| Compound | Theory | Interface distance d_int [Å] |
|---|---|---|
| Ag(001) on AlN(10−10) (wurtzite structure) | ML-r2SCAN+rVV10 | 2.23 |
| CuAu(101)/CaO(001) stack | ML-r2SCAN+rVV10 | 2.59 |
| Cu(001)/La2O3(0001) stack | ML-r2SCAN+rVV10 | 1.94 |
| Ni(001)/Na2O(111) stack | ML-r2SCAN+rVV10 | 2.67 |
| TiAl(101)/B2O3(01−11) stack | ML-r2SCAN+rVV10 | 1.90 |
| Li(110)/TaC(001) stack | ML-r2SCAN+rVV10 | 2.05 |
| RuAl(110)/corundum-type Al2O3(0001) stack | ML-r2SCAN+rVV10 | 2.06 |
| Sc(0001)/corundum-type Al2O3(11−20) stack | ML-r2SCAN+rVV10 | 1.45 |
| K(110)/Y-terminated YB2(11−21) stack | ML-r2SCAN+rVV10 | 2.47 |
| Ni(111)/W2C(111) stack | ML-r2SCAN+rVV10 | 1.55 |
| Sb(0001)/Ti-terminated Ti2SnC(0001) stack | ML-r2SCAN+rVV10 | 2.32 |
| TiAl(101) on PbWO4(101) (scheelite structure) | ML-r2SCAN+rVV10 | 1.71 |
| Rh(111)/ThO2(110) stack | ML-r2SCAN+rVV10 | 2.32 |
| Cr(110)/PtSi(011) stack | ML-r2SCAN+rVV10 | 1.87 |
| Pd(111)/quartz-type GeO2(0001) stack | ML-r2SCAN+rVV10 | 2.77 |
| La(111)/SrF2(110) stack | ML-r2SCAN+rVV10 | 2.72 |
| CuPd(110)/Sb2O3(100) stack | ML-r2SCAN+rVV10 | 2.13 |
| Ag(001)/Li2CO3(001) stack | ML-r2SCAN+rVV10 | 2.68 |
| Sb(0001)/C-terminated Ti3AlC(001) stack | ML-r2SCAN+rVV10 | 2.16 |
| CuAu(101)/HfC(001) stack | ML-r2SCAN+rVV10 | 2.32 |
| Au(001)/Ni2B(101) stack | ML-r2SCAN+rVV10 | 1.73 |
| Li(110) on Mo2N(100) (anti-anatase structure) | ML-r2SCAN+rVV10 | 2.07 |
| Al(111)/Ca-terminated CaTiO3(010) stack | ML-r2SCAN+rVV10 | 2.40 |
| Ta(110)/Hf-terminated SrHfO3(101) stack | ML-r2SCAN+rVV10 | 1.91 |